## CuPbSe₃Y (Cmcm)
ML-G0W0 with spin-orbit coupling results
estimated band gap E_g: 1.6 eV

## BrH₂IO₂Sr₂ (Cm)
ML-DD-r2SCANH with spin-orbit coupling results
estimated band gap E_g: 6.4 eV

## NbN (100)/monolayer PtSe₂ junction
ML-r2SCAN+rVV10 with HSE06 band edges results
remark: this method failed a lab check
n-SBH: 0.7 eV

## BaRu on amorphous Al2O3
ML-r²SCAN results
remark: a learned potential made the glass; this method failed a lab check
gate electrode EWF: 3.3 eV